Read every value below as a machine-learned estimate of what the stated method would give, not as a calculation or measurement. Some random noise has been added.

Question: For the W(110)/molybdenum disilicide-type MoSi2(101) interface after the addition of 6.2 atoms/nm² of B (remark: not checked against measurements), what is the relaxed work of separation in ML-predicted r2SCAN? Answer: 3.8 J/m2.
We consider NiAl(110)/FeB-type TiB(101) with H at a dose of 1.0e15 cm^-2 between film and substrate (remark: not checked against measurements), for which the ML-predicted r2SCAN relaxed work of separation (cost per unit area of detaching the film, with the impurity on the more favourable face) is 0.9 J/m².
For the first-neighbour pair formed by an interstitial Pt atom and the W_Zr substitutional defect in monoclinic ZrO2, we find the ML-predicted HSE06 binding energy (neutral pair relative to its separate neutral parts, positive if bound) to be 3.1 eV.
For the complex formed when an extra Ag atom between lattice sites joins a monovacancy with one P substituted in its first shell in Ge (Fd-3m), ML-predicted HSE06 gives the attachment energy (one extra neutral interstitial joining a neutral cluster, positive if bound) as about 3.8 eV.
The ML-predicted r2SCAN segregation energy (energy change on moving the dopant from inside the semiconductor to its most stable interface site) for substitutional C at the Zr3Si2 (U3Si2 type)/Ge(110) interface (remark: an idealized interface) is -0.80 eV.
The entry for the complex formed when the Mn interstitial joins a dopant-vacancy complex of composition Sn3V in silicon records the ML-predicted HSE06 sequential binding energy (energy with which the preformed neutral cluster holds one further neutral interstitial) as 2.33 eV.
At the ML-predicted r2SCAN level, the segregation energy (energy change on moving the dopant from inside the semiconductor to its most stable interface site) for S on the Si sublattice at an interface site in the IrSi/SiGe(110) stack (remark: an idealized interface) is about -2.5 eV.
The entry for the Al_i defect located at the Si(001)/ScNiSi (relaxed from COD 1523283) boundary (remark: an idealized interface) records the ML-predicted r2SCAN best-site segregation energy as about -2.1 eV.
Our ML-predicted r2SCAN+rVV10 estimate of the film-substrate work of separation (including relaxation, with the impurity remaining on the surface where it is more stable) for ThO2(111) (fluorite structure) covered first with a sheet density of 1.2e15 Ti atoms per cm² and then with Bi(0001) (remark: this method failed a lab check: a work of adhesion's change between two substrates) is about 0.97 J/m².
